Machine-learning estimates, not calculations

Within surrogate r2SCAN+rVV10, ilmenite-structured ZnTiO₃ (101̄4) with a TiAl (101) overlayer (remark: this method failed a lab check: a work of adhesion's change between two substrates) is found to have a work of separation (WoS) of 2.15 J m⁻².